Estimates, from a fitted model

# ML-estimated volume per atom [Å^3]; ML-estimated formation enthalpy [eV/atom]; ML-estimated melting point [K]; ML-estimated Youngs modulus [GPa]; ML-estimated incompressibility [GPa]
Al12Co4Tb3, 16.2 -0.54 1500 187 109
Ba6Cr3AgO13, 16.8 -2.64 1700 82 74
LuCo6B6, 9.2 -0.44 1900 355 249
Y3Cu, 28 -0.16 1100 44.1 46.4
LaGe3Ni, 18.8 -0.66 1400 131 96
Ca8P5, 26 -1.27 1800 69 49.4
Cu2MnSe2O6, 13.3 -1.07 890 61 53
Na3NbF8, 12.8 -3.22 820 49.7 35.9